Predictions of a model fitted to DFT.

When MgNiPd₃O₈ [R3̄m] is calculated with ML-r²SCAN+U, the vibrational free energy at 600 K is -18 meV per atom.
We ran ML-DFT (r2SCAN) on diniobium pentoxide (Nb₂O₅) [Cmcm] and found that its vibrational free energy at 600 K is -38 meV per atom.
We ran ML-DFT (r2SCAN) on Hf2N2Se [P-3m1] and found that its vibrational free energy at 600 K is -81 meV per atom.
When Ti₉BiSbPtO₂₅ [Pmmm] is calculated with ML-DFT (r2SCAN), the vibrational free energy at 600 K is -30 meV per atom.
When Sr₃Zr₂Fe₃Pt₃S₂O₂₈ [P1] is calculated with ML-DFT (r2SCAN), the vibrational free energy at 600 K is -42 meV per atom.
We ran ML-DFT (r2SCAN) on PdMgS [P213] and found that its vibrational free energy at 600 K is -139 meV per atom.
When Y₄B₁₀Pd₆Pt₅ [Fmmm] is calculated with ML-DFT (r2SCAN), the vibrational free energy at 600 K is -100 meV per atom.
When CrO(OH) [Pmn21] is calculated with ML-r²SCAN+U, the vibrational free energy at 600 K is 75 meV per atom.
When Hf₃Si₁₂Ni₃Sn₅Ru₃ [F4̄3m] is calculated with ML-DFT (r2SCAN), the vibrational free energy at 600 K is -117 meV per atom.
We ran ML-r²SCAN+U on YNpIr₄O₈ [Imma] and found that its vibrational free energy at 600 K is -66 meV per atom.
When YNi₆Ge₆ [P6/mmm] is calculated with ML-DFT (r2SCAN), the vibrational free energy at 600 K is -145 meV per atom.
When Ni₂Cu₃ [P3̄m1] is calculated with ML-DFT (r2SCAN), the vibrational free energy at 600 K is -130 meV per atom.
We ran ML-r²SCAN+U on LiMg2ZnInO5 [Cm] and found that its vibrational free energy at 600 K is -37 meV per atom.
We ran ML-r²SCAN+rVV10 on Na₄HgP₂ [R3̄m] and found that its vibrational free energy at 600 K is -174 meV per atom.
When VCrC₂ [R3m] is calculated with ML-DFT (r2SCAN), the vibrational free energy at 600 K is 7 meV per atom.
When C₆H₇N₂NaO₆ [P1̄] is calculated with ML-r²SCAN+rVV10, the vibrational free energy at 600 K is 113 meV per atom.
When Cs₃Sc₈Ge₃F₄ [Pm] is calculated with ML-r²SCAN+U, the vibrational free energy at 600 K is -162 meV per atom.
When MgSe₂ [Pa3̄] is calculated with ML-DFT (r2SCAN), the vibrational free energy at 600 K is -156 meV per atom.
When Sc4Sb8Se2S9 [R-3m] is calculated with ML-r²SCAN+rVV10, the vibrational free energy at 600 K is -167 meV per atom.
When Si₅Ge₃O [P6₃/mcm] is calculated with ML-DFT (r2SCAN), the vibrational free energy at 600 K is -78 meV per atom.
We ran ML-DFT (r2SCAN) on Ca₃IrO₆ [P2₁/c] and found that its vibrational free energy at 600 K is -57 meV per atom.
When Ag8Cr3O12I2 [P63/m] is calculated with ML-DFT (r2SCAN), the vibrational free energy at 600 K is -132 meV per atom.
When ordered Sr₀.₈Ca₀.₂Te [C2/m] is calculated with ML-r²SCAN+rVV10, the vibrational free energy at 600 K is -228 meV per atom.
We ran ML-DFT (r2SCAN) on TlBrO4 [Pnma] and found that its vibrational free energy at 600 K is -130 meV per atom.
We ran ML-DFT (r2SCAN) on potassium beryllium oxalate (K₂Be(C₂O₄)₂) [Pnma] and found that its vibrational free energy at 600 K is 5 meV per atom.
When La₄CaOS₆ [P6₃mc] is calculated with ML-DFT (r2SCAN), the vibrational free energy at 600 K is -149 meV per atom.
We ran ML-DFT (r2SCAN) on PdMoO₄ [P2₁3] and found that its vibrational free energy at 600 K is -64 meV per atom.
When Ca₂MnAs₂ [Ibam] is calculated with ML-r²SCAN+rVV10, the vibrational free energy at 600 K is -162 meV per atom.
When CoRuIn₂ [P4/mmm] is calculated with ML-DFT (r2SCAN), the vibrational free energy at 600 K is -166 meV per atom.
When Cr₃AlS₄ [Fmm2] is calculated with ML-DFT (r2SCAN), the vibrational free energy at 600 K is -108 meV per atom.
We ran ML-r²SCAN+rVV10 on ordered AgIn₀.₅Ga₀.₅Te₂ [I4̄] and found that its vibrational free energy at 600 K is -237 meV per atom.
We ran ML-DFT (r2SCAN) on Fe₂HfGe [Fm3̄m] and found that its vibrational free energy at 600 K is -115 meV per atom.